Estimates for ideal, clean interfaces

Compound  Method  Remark  Ideal work of separation (W_sep) [J/m²]
rhombohedral Ni3C(01-12)/fluorite-type PtIn2(111)  ML-r²SCAN+rVV10  -  2.79
Pm-3m ZrRu(100) on P4/mmm MnIr(112)  ML-r²SCAN+rVV10  -  4.55
Pm-3m TbZn(111) on P63/mmc Zr(10-11)  ML-r²SCAN+rVV10  -  2.75
orthorhombic BaCu2Se2(101)/InSe(0001) [P6_3/mmc]  ML-r²SCAN+rVV10  -  0.27
P-3m1 SrMg2Bi2(0001) on R-3 MgPSe3(0001)  ML-r²SCAN+rVV10  -  0.29
tetragonal Hf2Si(101)/D03 LaMg3(100)  ML-r²SCAN+rVV10  -  2.36
TiSi2(010) [Fddd]/cubic HfN(100)  ML-r²SCAN+rVV10  -  1.96
trigonal HfTe2(0001)/cubic V3Si(100)  ML-r²SCAN+rVV10  -  1.54
cubic Fe3O4(100)/tetragonal RbN3(112)  ML-r²SCAN+rVV10  this method failed a lab check: work of separation  1.05
CrB-type TaB(010)/cubic Ge(110)  ML-r²SCAN+rVV10  this method failed a lab check: work of separation  4.09
P4/nmm PaAs2(001) on P42/mnm GeO2(100)  ML-r²SCAN+rVV10  this method failed a lab check: work of separation  1.35
trigonal Ti2O(01-11)/orthorhombic BaCO3(100)  ML-r²SCAN+rVV10  this method failed a lab check: work of separation  1.19
tetragonal ZnSiAs2(110)/cubic InSb(110)  ML-r²SCAN+rVV10  -  0.69
tetragonal ZrAl3(001)/hexagonal MoSe2(0001)  ML-r²SCAN+rVV10  this method failed a lab check: work of separation  0.55
I4/mmm In(110) on Fm-3m Rb2Se(111)  ML-r²SCAN+rVV10  this method failed a lab check: work of separation  0.47
fcc Ag(111)/δ-ZnCl2(010)  ML-r²SCAN+rVV10  this method failed a lab check: work of separation  0.58